Surrogate-model predictions

Task: estimate the ML-predicted r²SCAN+rVV10 result for I4/mmm La2BiO2(101) on I4/mmm NbPd3(001).
Answer: interface separation energy 2.51 J/m^2

Task: estimate the ML-predicted r²SCAN+rVV10 result for Pm-3m ScAl3(110) on Fm-3m Cs2TeCl6(110) (remark: this method failed a lab check: work of separation).
Answer: interface separation energy 1 J/m^2

Q: What does ML-predicted r²SCAN+rVV10 give for orthorhombic LaRh(111) on a cubic RbAu(110) substrate (remark: this method failed a lab check: work of separation)?
A: The interface separation energy is 1.01 J/m^2.

Q: What does ML-predicted r²SCAN+rVV10 give for cubic TiRu(110) on a hexagonal Nb4AlC3(0001) substrate?
A: The interface separation energy is 4.92 J/m^2.

Q: What does ML-predicted r²SCAN+rVV10 give for orthorhombic Co2Si(001) on a trigonal GaAsO4(01-12) substrate (remark: this method failed a lab check: work of separation)?
A: The interface separation energy is 1.38 J/m^2.

Q: What does ML-predicted r²SCAN+rVV10 give for tetragonal ThOSe(001) on a tetragonal ZnSiAs2(100) substrate?
A: The interface separation energy is 0.4 J/m^2.

Task: estimate the ML-predicted r²SCAN+rVV10 result for cubic ZrRu(111) on a cubic TaC(100) substrate.
Answer: interface separation energy 3.29 J/m^2

Q: What does ML-predicted r²SCAN+rVV10 give for cubic Rh2P(111) on a cubic TlBr(110) substrate (remark: this method failed a lab check: work of separation)?
A: The interface separation energy is 0.89 J/m^2.

Task: estimate the ML-predicted r²SCAN+rVV10 result for rhombohedral LaCuO2(01-12) on an orthorhombic CsCuO(110) substrate.
Answer: interface separation energy 0.61 J/m^2

Task: estimate the ML-predicted r²SCAN+rVV10 result for P63/mmc AuSn(10-11) on P212121 Ag2SiO3(001) (remark: this method failed a lab check: work of separation).
Answer: interface separation energy 1.64 J/m^2

Q: What does ML-predicted r²SCAN+rVV10 give for CuAu(101) in contact with HfO2(−111) (baddeleyite type) (remark: this method failed a lab check: a work of adhesion's change between two substrates)?
A: The work of interfacial separation per unit area is 0.86 J/m^2.

Q: What does ML-predicted r²SCAN+rVV10 give for orthorhombic W2C(010) on an orthorhombic CaAg(010) substrate?
A: The interface separation energy is 2.39 J/m^2.

Q: What does ML-predicted r²SCAN+rVV10 give for trigonal HfTe2(0001) on a monoclinic Cu2GeSe3(010) substrate (remark: this method failed a lab check: work of separation)?
A: The interface separation energy is 0.24 J/m^2.

Q: What does ML-predicted r²SCAN+rVV10 give for cubic HfC(100) on a rhombohedral RbLaSe2(10-14) substrate (remark: this method failed a lab check: work of separation)?
A: The interface separation energy is 0.61 J/m^2.

Task: estimate the ML-predicted r²SCAN+rVV10 result for hexagonal NbSi2(10-10) on a cubic NdCd(110) substrate.
Answer: interface separation energy 2.66 J/m^2

Task: estimate the ML-predicted r²SCAN+rVV10 result for Cmcm BaZnOS(011) on P63mc MgTe(11-20).
Answer: interface separation energy 0.5 J/m^2

Q: What does ML-predicted r²SCAN+rVV10 give for cubic NbRh3(111) on a cubic Ba2MgWO6(111) substrate (remark: this method failed a lab check: work of separation)?
A: The interface separation energy is 1.83 J/m^2.

Q: What does ML-predicted r²SCAN+rVV10 give for hexagonal YSi2(11-20) on a hexagonal Cd(0001) substrate?
A: The interface separation energy is 0.98 J/m^2.

Task: estimate the ML-predicted r²SCAN+rVV10 result for tetragonal Zr9S2(101) on an orthorhombic Si2N2O(100) substrate (remark: this method failed a lab check: work of separation).
Answer: interface separation energy 3.59 J/m^2

Q: What does ML-predicted r²SCAN+rVV10 give for P4/mmm CoPt(001) on Pn-3m Cu2O(110) (remark: this method failed a lab check: work of separation)?
A: The interface separation energy is 2.43 J/m^2.

Q: What does ML-predicted r²SCAN+rVV10 give for monoclinic As2Te3(001) on a hexagonal CaIn2P2(0001) substrate?
A: The interface separation energy is 1 J/m^2.

Task: estimate the ML-predicted r²SCAN+rVV10 result for Fm-3m TbAs(100) on Fm-3m LiI(110) (remark: this method failed a lab check: work of separation).
Answer: interface separation energy 0.53 J/m^2

Q: What does ML-predicted r²SCAN+rVV10 give for cubic Rh(110) on a TiO2(101) (P4_2/mnm) substrate (remark: this method failed a lab check: work of separation)?
A: The interface separation energy is 1.87 J/m^2.

Q: What does ML-predicted r²SCAN+rVV10 give for rhombohedral CaPtF6(01-12) on an orthorhombic InSbS3(001) substrate?
A: The interface separation energy is 0.23 J/m^2.